Estimates for ideal, clean interfaces

With ML-estimated r2SCAN+rVV10, we obtain for La10Si8O3(10-10) on top of ScRh3(111) a work of separation W_sep of 3.2 J/m2.